Estimates for ideal, clean interfaces

trigonal SiTe2 (0001) deposited on cubic Cs2TeBr6 (111) / ML-estimated r2SCAN+rVV10 (remark: this method failed a lab check: work of separation) / work of separation per unit area: 0.22 J/m^2
orthorhombic Ag3PS4 (100) deposited on hexagonal CdS (10-10) / ML-estimated r2SCAN+rVV10 / work of separation per unit area: 0.71 J/m^2
tetragonal MoSi2 (110) deposited on hexagonal C (0001) / ML-estimated r2SCAN+rVV10 / work of separation per unit area: 0.49 J/m^2
tetragonal Ti2N (110) deposited on rock-salt MgO (100) / ML-estimated r2SCAN+rVV10 (remark: this method failed a lab check: work of separation) / work of separation per unit area: 1.7 J/m^2
hexagonal Ru7B3 (10-10) deposited on orthorhombic Ba2ZnSb2 (010) / ML-estimated r2SCAN+rVV10 (remark: this method failed a lab check: work of separation) / work of separation per unit area: 1.8 J/m^2
Pm-3m KZnF3(110) on R-3m BaGeF6(01-12) / ML-estimated r2SCAN+rVV10 / work of separation per unit area: 1.02 J/m^2
hexagonal Ta4AlC3 (0001) deposited on cubic GaSb (111)B / ML-estimated r2SCAN+rVV10 (remark: this method failed a lab check: work of separation) / work of separation per unit area: 3.1 J/m^2
tetragonal CuAl2 (110) deposited on hexagonal LaZn5 (0001) / ML-estimated r2SCAN+rVV10 / work of separation per unit area: 2.46 J/m^2
L12 VIr3 (100) deposited on cubic MnS (100) / ML-estimated r2SCAN+rVV10 (remark: this method failed a lab check: work of separation) / work of separation per unit area: 2.55 J/m^2
P-3m1 MgCl2(0001) on Pna21 BeSiN2(100) / ML-estimated r2SCAN+rVV10 / work of separation per unit area: 0.32 J/m^2
cubic MgAg (100) deposited on tetragonal Sn (100) / ML-estimated r2SCAN+rVV10 / work of separation per unit area: 1.39 J/m^2
CsCl-type PrCd (110) deposited on hexagonal Hf5Al3N (10-10) / ML-estimated r2SCAN+rVV10 / work of separation per unit area: 2.41 J/m^2
orthorhombic TiSi (001) deposited on orthorhombic Cr3C2 (001) / ML-estimated r2SCAN+rVV10 / work of separation per unit area: 3.92 J/m^2
monoclinic CuAl (001) deposited on antiperovskite Ti3InN (100) / ML-estimated r2SCAN+rVV10 / work of separation per unit area: 2.91 J/m^2
Fd-3m Bi2Ir2O7(100) on I41/amd In2S3(001) / ML-estimated r2SCAN+rVV10 (remark: this method failed a lab check: work of separation) / work of separation per unit area: 0.86 J/m^2
Pm-3n W(110) on P21/m Zn3Mo2O9(001) / ML-estimated r2SCAN+rVV10 (remark: this method failed a lab check: work of separation) / work of separation per unit area: 2.58 J/m^2
orthorhombic Pd3Te2 (021) deposited on rhombohedral CaPdF6 (01-12) / ML-estimated r2SCAN+rVV10 (remark: this method failed a lab check: work of separation) / work of separation per unit area: 0.98 J/m^2
cubic VN (100) deposited on cubic TmMg (100) / ML-estimated r2SCAN+rVV10 / work of separation per unit area: 2.6 J/m^2
Pm-3n V3Si(100) on Ccce AuSn4(010) / ML-estimated r2SCAN+rVV10 / work of separation per unit area: 2.42 J/m^2
B2 YAg (100) deposited on hexagonal CaAgAs (10-10) / ML-estimated r2SCAN+rVV10 (remark: this method failed a lab check: work of separation) / work of separation per unit area: 2.53 J/m^2
P6/mmm BaAg5(0001) on P63/mmc GaSe(0001) / ML-estimated r2SCAN+rVV10 (remark: this method failed a lab check: work of separation) / work of separation per unit area: 0.57 J/m^2
Co(0001) on Co-ended CoSi(111) (FeSi structure) / ML-estimated r2SCAN+rVV10 (remark: this method has passed no lab check, and failed one on pairs that react) / interface separation energy: 3.75 J/m^2
Fd-3m Ge(100) on I-42d ZnSnAs2(110) / ML-estimated r2SCAN+rVV10 / work of separation per unit area: 1.26 J/m^2
Pm-3m Ti3AlN(100) on Pm-3m ScAl3(111) / ML-estimated r2SCAN+rVV10 / work of separation per unit area: 2.5 J/m^2
P4/mbm Hf3Si2(100) on Pm-3m MgPd(100) / ML-estimated r2SCAN+rVV10 / work of separation per unit area: 4.15 J/m^2
Im-3m Mo(110) on Pm-3m HoTl(111) / ML-estimated r2SCAN+rVV10 / work of separation per unit area: 2.97 J/m^2
tetragonal VNi3 (101) deposited on cubic V3Ge (100) / ML-estimated r2SCAN+rVV10 / work of separation per unit area: 4.81 J/m^2
Pm-3n Nb3Au(110) on Pm-3m MgPd(110) / ML-estimated r2SCAN+rVV10 / work of separation per unit area: 2.99 J/m^2
tetragonal CuInSe2 (101) deposited on hexagonal CdS (10-10) / ML-estimated r2SCAN+rVV10 / work of separation per unit area: 0.59 J/m^2
rhombohedral LaAlO3 (10-14) deposited on β-PbF2 (110) / ML-estimated r2SCAN+rVV10 / work of separation per unit area: 1.24 J/m^2
P63/mmc Re(0001) on R-3m Bi2Te3(0001) / ML-estimated r2SCAN+rVV10 (remark: this method failed a lab check: work of separation) / work of separation per unit area: 1.63 J/m^2
orthorhombic Ag2O3 (110) deposited on trigonal Se (10-10) / ML-estimated r2SCAN+rVV10 / work of separation per unit area: 1.51 J/m^2